Estimates, from a fitted model

# ML-estimated θ_D [kelvin]
Ti₃.₄₈Si₀.₅₂ is 448
ZnNi₃N₀.₉O₀.₁ is 343
bismuth phosphide is 184
YbFe₂ is 272
rhombohedral Mo₄Dy₂Te₈ (R3̄) is 214
MgSnAs₂ is 265
DyCu₂O₃ is 334
KZr₃CoC₄O₁₀ is 400